Estimates, from a fitted model

# ML-estimated static dielectric constant; ML-estimated volume per atom [Å³]; ML-estimated Young's modulus [gigapascals]; ML-estimated fundamental gap [electron volts]; ML-estimated Debye temperature [K]
K9CrTe3Bi4S9 | 14.3 30.7 29.0 1.0 175
Pb2ZnGe2O7 (P-42_1m) | 20.0 15.13 76 3.7 286
CaSi0.7Ge0.3P2 | 17.4 21.4 78 1.9 372
RbCeH2Se2O9 (P2_1/c) | 7.4 14.77 44.3 3.5 274
TbGaO3 | 16.4 11.34 236 5.0 511
Ca2CoGe2O7 | 12.4 13.48 69 3.4 366
Ba2CoGe2Se7 | 10.6 28.4 42.2 1.8 199
Er4AlAgS8 | 14.1 21.3 88 2.6 275
NaIn0.77Fe0.23O2 | 12.1 12.06 136 2.7 439
Nd3Ge6N11 (P4bm) | 14.9 13.59 197 3.0 480
PrNbS4 | 20.5 22.2 75 1.5 292
Ba4SN4O | 15.3 22.4 55 1.4 218
Sr2LiInC4O10 | 8.5 12.48 67 4.3 365
DyNi7O12 | 16.5 9.41 210 0.55 537
EuZn4B3O10 | 9.4 11.02 129 3.2 437
H3KNi | 11.6 10.32 75 1.9 399